Properties predicted by machine learning for materials that may not exist.

Formula, Space group, Theory, Largest thickness coupling k2 [%]
MoWAlO₆, Pc, ML-r2SCAN+U and HSE06, 0.24